Estimates, from a fitted model

For each compound: ML-estimated C_11 [GPa]; ML-estimated Debye temperature [K]; ML-estimated highest Γ-point phonon frequency [cm⁻¹]
Ge1 V1 is 247, 480, 340
SmMgO3 is 260, 507, 650
Fe0.04Ni0.96 is 256, 466, 300
Ni0.6Mn0.4 is 202, 424, 280
Br6 Na2 S1 is 21.5, 149, 340
V0.68Ti0.32 is 164, 296, 300
HoTcIrO7 is 204, 313, 920
Mn0.2V0.8 is 236, 427, 290